Estimates for ideal, clean interfaces

1. P42/mnm GeO2(100) on R-3m KNdTe2(10-11): ML-predicted r2SCAN+rVV10 W_sep 0.59 J m-2
2. film of cubic Mo(110) on orthorhombic CaBr2(110): ML-predicted r2SCAN+rVV10 (remark: this method failed a lab check: work of separation) W_sep 0.64 J m-2
3. film of trigonal Ta2C(01-11) on cubic Ir3Ge7(110): ML-predicted r2SCAN+rVV10 W_sep 3 J m-2
4. film of orthorhombic NiB(111) on cubic CsF(100): ML-predicted r2SCAN+rVV10 (remark: this method failed a lab check: work of separation) W_sep 0.35 J m-2
5. Fm-3m LiH(100) on P21/c ZnAs2(100): ML-predicted r2SCAN+rVV10 W_sep 0.46 J m-2
6. film of rhombohedral AlF3(0001) on trigonal SrMg2Sb2(0001): ML-predicted r2SCAN+rVV10 W_sep 0.87 J m-2
7. interface between W(110) and Mo-terminated Mo3Si(001): ML-predicted r2SCAN+rVV10 (remark: this method has passed no lab check, and failed one on pairs that react) W_sep 4.49 J m-2
8. film of trigonal HfTe2(0001) on tetragonal SrO2(001): ML-predicted r2SCAN+rVV10 (remark: this method failed a lab check: work of separation) W_sep 0.33 J m-2
9. film of hexagonal Pd2Si(10-10) on orthorhombic NiSi(011): ML-predicted r2SCAN+rVV10 W_sep 3.03 J m-2
10. TiAl(101) on B-ended MgB2(0001) (aluminium diboride structure): ML-predicted r2SCAN+rVV10 (remark: this method has passed no lab check, and failed one on pairs that react) W_sep 5.44 J m-2
11. Pca21 ZrO2(100) on C2/c GdNbO4(110): ML-predicted r2SCAN+rVV10 W_sep 1.28 J m-2
12. film of trigonal Mg3Sb2(10-11) on orthorhombic PbO(100): ML-predicted r2SCAN+rVV10 W_sep 0.35 J m-2
13. film of orthorhombic LaRh(010) on orthorhombic SrCaGe(001): ML-predicted r2SCAN+rVV10 (remark: this method failed a lab check: work of separation) W_sep 1.13 J m-2
14. film of cubic LaH2(110) on tetragonal ZnSnP2(110): ML-predicted r2SCAN+rVV10 (remark: this method failed a lab check: work of separation) W_sep 2.06 J m-2
15. film of cubic AcH2(111) on orthorhombic Y4C5(100): ML-predicted r2SCAN+rVV10 W_sep 0.99 J m-2
16. film of cubic ZrW2(110) on orthorhombic SrRuO3(100): ML-predicted r2SCAN+rVV10 W_sep 4.09 J m-2
17. film of hexagonal Nb3Te4(10-10) on cubic NaI(110): ML-predicted r2SCAN+rVV10 (remark: this method failed a lab check: work of separation) W_sep 0.48 J m-2
18. Fd-3m Si(110) on Immm Sr2PdO3(001): ML-predicted r2SCAN+rVV10 W_sep 1.33 J m-2
19. film of rhombohedral KNO3(11-20) on orthorhombic Sc2S3(001): ML-predicted r2SCAN+rVV10 W_sep 0.66 J m-2
20. film of cubic TbZn(110) on cubic C(110): ML-predicted r2SCAN+rVV10 (remark: this method failed a lab check: work of separation) W_sep 3.95 J m-2
21. film of tetragonal LaCuOS(101) on tetragonal ZrSiO4(110): ML-predicted r2SCAN+rVV10 W_sep 0.76 J m-2
22. film of cubic Fe(110) on tetragonal Ta4N5(100): ML-predicted r2SCAN+rVV10 W_sep 2.96 J m-2
23. film of hexagonal Er(0001) on cubic LuIr2(111): ML-predicted r2SCAN+rVV10 W_sep 4.39 J m-2
24. film of hexagonal TaGe2(10-10) on tetragonal InGaP2(112) [zincblende (110)]: ML-predicted r2SCAN+rVV10 (remark: this method failed a lab check: work of separation) W_sep 1.61 J m-2